Estimates, from a fitted model

Columns: ML-estimated characteristic Debye temperature [K]; ML-estimated melting point [K]; ML-estimated thermal conductivity κ [W/m·K]; ML-estimated enthalpy of formation from the elements [eV per atom]
Ta0.5Hf0.5B2, 663 3412 88 -0.89
W0.92Ga0.08, 348 2814 45.3 0.02
ScRu0.98Pd0.02Ga [P6_3/mmc, hexagonal], 330 1589 14.6 -0.69
Sn2Pt3, 235 1449 22.7 -0.57
YbIn2Pb, 145 865 27.9 -0.42
CdSnN2, 363 1454 29.4 0.06
Sm3Pd20As6, 229 1440 14.4 -0.65
Ni0.68Pd0.17V2Se4, 258 1268 2.04 -0.76
HoFeGe3, 301 1264 8.6 -0.49
NaAl0.98SiGa0.014, 376 1044 4.11 -0.19
CsZrAgTe3, 141 1224 0.471 -0.94
InGeTeSe, 174 869 1.05 -0.35
Al0.1Ga0.9CuS2, 353 1448 4.14 -0.77
O4Ba3, 260 1590 1.31 -2.59
Nb0.88Mo0.12 [Im-3m, cubic], 274 2539 41.8 -0.06
Ta3Pt, 272 2622 9.0 -0.39